A fitted model's guesses for known or invented materials.

ML-r2SCAN+rVV10 with HSE06 band edges gives a Pnma BaBr2 (100)/F-43m CdSe (100) heterostructure a valence offset (film less substrate) of -1.54 eV. ML-r2SCAN+rVV10 with HSE06 band edges gives a P-4m2 AlInAs2 (112) [zincblende (110)]/P-1 Ca2V2O7 (100) heterostructure, lattice match 2 a valence offset (film less substrate) of 3.61 eV. ML-r2SCAN+rVV10 with HSE06 band edges predicts that a Fm-3m LiF (100)/R-3c PrAlO3 (11-20) heterostructure (remark: 4f levels left out) has a valence offset (film less substrate) of -2.70 eV. ML-r2SCAN+rVV10 with HSE06 band edges predicts that P-3m1 Nd2O3(01-11) on Pnma SrH2(001) (remark: 4f levels left out) has a valence offset (film less substrate) of -0.81 eV.